Machine-learning estimates, not calculations

| Formula | Method | Remark | Ideal work of separation (W_sep) [J/m2] |
|---|---|---|---|
| film of P6/mmm MgB2(10-10) on C2/m Y2Si2O7(010) | estimated r2SCAN+rVV10 | this method failed a lab check: work of separation | 1.87 |
| film of Pnnm NiSb2(110) on P63/mmc Ti(10-11) | estimated r2SCAN+rVV10 | - | 3.52 |
| film of Pm-3m CoGa(110) on Pm-3m ScAl3(111) | estimated r2SCAN+rVV10 | - | 2.91 |
| R-3m Sb(01-15) on Pnnm FeAs2(010) | estimated r2SCAN+rVV10 | this method failed a lab check: work of separation | 0.8 |
| Fm-3m Ag(100) on P4/mbm V3B2(110) | estimated r2SCAN+rVV10 | - | 3.23 |
| film of Cmc21 K2S3(010) on Fm-3m TmN(100) | estimated r2SCAN+rVV10 | - | 0.62 |
| film of Pm-3m MgPd(110) on P-3m1 SiTe2(0001) | estimated r2SCAN+rVV10 | - | 1.5 |
| film of I4/mcm Cr5B3(101) on P63/mmc Ru(10-10) | estimated r2SCAN+rVV10 | - | 5.72 |